Estimates, from a fitted model

For Cl3N: ML-estimated energy gap ≈ 3.75 eV
For K0.8Tl1.2Se: ML-estimated energy gap ≈ 1.32 eV